Surrogate-model predictions (not calculations)

When BaZr$_2$SnAu$_2$S$_6$ (space group I4/mmm) is calculated with ML-r2SCAN meta-GGA, the plasma energy ħω_p is 1.44 eV.